{"formula": "ordered BaTe0.25Se0.75", "sg": "No. 160", "xc": "ML-r²SCAN+rVV10", "elastic shear modulus [GPa]": 11.9}
{"formula": "BaAlIr9Ru15", "sg": "No. 59", "xc": "ML-r²SCAN", "elastic shear modulus [GPa]": 121}